These calculated values have been blurred a little, so none is exact

approximate HSE06 run on monoclinic ZrO2, O monovacancy with the Ga-on-Zr substitution as its nearest neighbour finished: binding energy for Ga_Zr(-1) + v_O(0) → Ga_Zr–v_O(-1) = 1.41 eV